Estimates for ideal, clean interfaces

{"compound": "I-42d AgGaSe2(101)/Pn-3m Cu2O(110) stack", "method": "estimated r²SCAN+rVV10", "work of separation W_sep [J/m^2]": 1.01}
{"compound": "Pmmn Ag3Sn(001) on I41md TaP(101)", "method": "estimated r²SCAN+rVV10", "work of separation W_sep [J/m^2]": 2}
{"compound": "Immm Ti3B4(001)/Ibam Ba2ZnSb2(010) stack", "method": "estimated r²SCAN+rVV10", "remark": "this method failed a lab check: work of separation", "work of separation W_sep [J/m^2]": 1.08}
{"compound": "Pm-3n W(111)/P-3m1 Pd3P2S8(0001) stack", "method": "estimated r²SCAN+rVV10", "remark": "this method failed a lab check: work of separation", "work of separation W_sep [J/m^2]": 2.88}